compound & symmetry & case & method & remark & result \\
\hline
K2GdYO4 & P-3m1 & - & ML-r²SCAN & - & hole effective mass mh* 4.1 mₑ \\
P6/mmm TiB2(0001) on a Pm-3m RbHgF3(100) substrate & - & - & ML-r²SCAN+rVV10 with HSE06 band edges & this method failed a lab check & Ec − EF at the interface -0.28 eV \\
P6_3/mmc Mg(0001)/P4mm BaTiO3(100) & - & - & ML-r²SCAN+rVV10 & this method failed a lab check & work of separation W_sep 1.44 J m⁻² \\
a-Mo-Zr-Ni (32 at.% Zr and 5 at.% Ni, balance Mo) & - & - & ML-r²SCAN & a learned potential made the glass & per-atom formation energy 0.17 eV/atom \\
interface between Co3Lu and a-SiO2 & - & - & ML-r²SCAN & a learned potential made the glass; this method failed a lab check & EWF 3.52 eV \\
Zn4V2O9 & P2_1, No. 4 & Rh_O & ML-r²SCAN with HSE06 band edges & further charges may be stable & (+1/0) donor level above the valence band 2.31 eV \\
BaW(VO4)2 & C2/m & - & ML-r²SCAN+U & - & electron band mass 3.0 mₑ \\
barium selenite & P2_1/c, No. 14 & - & ML-r²SCAN & without LO-TO splitting & highest-frequency Γ mode without LO–TO splitting 809 1/cm \\
BaNiPt2Au2 & Cmcm, No. 63 & (170) surface plane & ML-r²SCAN & - & work function φ 3.83 eV \\
LaLu0.75Y0.25O3–KTa0.25Nb0.75O3 heterointerface on a (001) Ba0.5Pb0.5Zr0.5Ge0.5O3 substrate & - & - & an ML model of a dielectric-dependent hybrid+SOC & this method failed a lab check & Ec(second layer) - Ec(first layer) -3.79 eV \\
SbB2O3F3 & C2, No. 5 & at 300 kelvin & ML-r²SCAN+rVV10 & - & lattice thermal conductivity without isotope scattering 2.54 W m⁻¹ K⁻¹ \\
Rb2CrPbSO8 & P2_1, No. 4 & - & ML-HSE06 & - & predicted energy band gap 4.11 eV \\
InAlO3 & Aem2, No. 39 & (110) surface plane & ML-r²SCAN & - & ionization potential 6.80 eV \\
Hf6Ti2N9 & Immm, No. 71 & - & ML-r²SCAN & - & mean linear CTE at 300 K 6.9 ppm/°C \\
P2_1/c Pb2O3(100) covered by I-42d AgInTe2(001) & - & - & ML-r²SCAN+rVV10 with HSE06 band edges & - & Ev(film) - Ev(substrate) 1.19 eV \\
Co(0001) bonded to MgGa2O4(001) & - & - & ML-r²SCAN+rVV10 with HSE06 band edges & - & Ec − EF at the interface 1.63 eV \\